Calculated results with some random noise added

approximate HSE06 run on monoclinic HfO2 (space group P21/c), Lu on Hf's site next to Sn on Hf's site finished: E_bind ((Lu_Hf–Sn_Hf) (q = +1) formed from Lu_Hf (q = +1) + Sn_Hf (q = 0), positive if bound) = -0.09 eV
approximate HSE06 run on GaN, silicon-tin pair (SiGa–SnGa) finished: E_bind ((Si_Ga–Sn_Ga) (q = +2) formed from Si_Ga (q = +1) + Sn_Ga (q = +1), positive if bound) = 0.15 eV